Estimated by a model fitted to DFT

When Fm-3m YB12(100) on P-43m Cu3TaS4(100) is calculated with ML-predicted r2SCAN+rVV10 (remark: this method failed a lab check: work of separation), the work of separation (WoS) is 1.2 J/m2.

We ran ML-predicted r2SCAN+rVV10 on the Ni$_{2}$In$_{3}$(0001)/RbNdO$_{2}$(0001) interface (remark: this method failed a lab check: work of separation) and found that its work of separation (WoS) is 0.5 J/m2.

When the HoTl(100)/tin monoxide (001) interface is calculated with ML-predicted r2SCAN+rVV10 (remark: this method failed a lab check: work of separation), the work of separation (WoS) is 1.6 J/m2.